# ML estimates (not simulated directly)

## BaAl₄Se₇ (Pc), (111) surface, from the bulk band edges
ML-hybrid DFT (HSE06) results
ionization energy: 6.4 eV